These calculated values have been blurred a little, so none is exact

m-HfO2, substitutional Sn on the Hf site with N at an interstitial site as its nearest neighbour / approximate HSE06 (remark: Sn_Hf–N_i(+5) may not be converged; N_i can rearrange into a lower defect) / fixed-charge binding energy for Sn_Hf(+1) + N_i(+3) + h⁺ → Sn_Hf–N_i(+5) 0.5 eV